Estimates for ideal, clean interfaces

I4/mcm dihafnium silicide (001)/Fd-3m LiGa (100) junction by surrogate r2SCAN+rVV10 -> work of separation 2.89 J/m²
R-3m SnSb2Te4 (0001)/Fd-3m silicon (110) junction by surrogate r2SCAN+rVV10 -> work of separation 0.74 J/m²
Fm-3m indium monotelluride (100)/P-31c Ti6O (10-10) junction by surrogate r2SCAN+rVV10 -> work of separation 2.33 J/m²
F-43m beryllium selenide (111)A/R-3m KYS2 (0001) junction by surrogate r2SCAN+rVV10 -> work of separation 0.24 J/m²
R-3 Pd20Te7 (11-20)/C2/m titanium monoxide (001) junction by surrogate r2SCAN+rVV10 -> work of separation 2.43 J/m²
Pnnm FeAs2(010) on P63mc ZnO(11-20) by surrogate r2SCAN+rVV10 -> work of separation 1.01 J/m²
Cmcm Y3Ge4 (001)/Fm-3m gold (111) junction by surrogate r2SCAN+rVV10 -> work of separation 2.34 J/m²
cadmium (0001)/osmium dioxide (110) by surrogate r2SCAN+rVV10 (remark: this method has passed no lab check, and failed one on pairs that react) -> work of separation 1.34 J/m²
C2/m Hf2Te (100)/Cmcm Fe3Al2Si4 (010) junction by surrogate r2SCAN+rVV10 -> work of separation 2.55 J/m²
P6_3/mmc titanium (10-10)/Cmcm scandium monogermanide (010) junction by surrogate r2SCAN+rVV10 -> work of separation 2.91 J/m²
P6/mmm YCu5 (0001)/P6/mmm vanadium diboride (10-12) junction by surrogate r2SCAN+rVV10 -> work of separation 3.48 J/m²
Pm-3m TmTl (111)/Pm-3m PdCu3 (110) junction by surrogate r2SCAN+rVV10 -> work of separation 3.1 J/m²